Estimated by a model fitted to DFT

SrGa4(112) on top of CoSn(0001) by estimated r2SCAN+rVV10 => W_sep 2.52 J/m2